Estimated by a model fitted to DFT

Calculations on Im-3m Mo(110) on C2/m Ta2Te3(20-1) with ML-predicted r2SCAN+rVV10 yield a work of separation of 1.6 J/m². With ML-predicted r2SCAN+rVV10, we obtain for a hexagonal Tb(0001)/cubic YZn(111) stack a work of separation of 2.6 J/m². Calculations on P-3m1 Zr5Te6(11-20) on P4/nmm InBi(001) with ML-predicted r2SCAN+rVV10 yield a work of separation of 1.2 J/m². Calculations on a hexagonal Hf₅Ge₃(10-10)/cubic Ge(110) stack with ML-predicted r2SCAN+rVV10 (remark: this method failed a lab check: work of separation) yield a work of separation of 3.1 J/m². With ML-predicted r2SCAN+rVV10, we obtain for a B2 TiTc(111)/cubic LiBr(110) stack (remark: this method failed a lab check: work of separation) a work of separation of 0.7 J/m². With ML-predicted r2SCAN+rVV10, we obtain for P63/mcm Hf5Ge3(10-10) on Fm-3m PrH2(110) a work of separation of 2.3 J/m². With ML-predicted r2SCAN+rVV10, we obtain for an orthorhombic NiGe(001)/monoclinic AlNbO₄(001) stack (remark: this method failed a lab check: work of separation) a work of separation of 0.6 J/m². Calculations on a cubic TmAu(110)/hexagonal Nb₅N₆(0001) stack with ML-predicted r2SCAN+rVV10 yield a work of separation of 2.3 J/m². With ML-predicted r2SCAN+rVV10, we obtain for a fcc Pt(111)/cubic LaP(100) stack (remark: this method failed a lab check: work of separation) a work of separation of 2.7 J/m². Calculations on C2/c Pd5B2(100) on Fd-3m LaPt2(111) with ML-predicted r2SCAN+rVV10 yield a work of separation of 3.5 J/m². With ML-predicted r2SCAN+rVV10, we obtain for Fm-3m Au(111) on P63/mmc Ti(10-10) a work of separation of 4 J/m². With ML-predicted r2SCAN+rVV10, we obtain for a cubic ZrMo₂(110)/cubic Nb₃Sn(110) stack a work of separation of 6.2 J/m².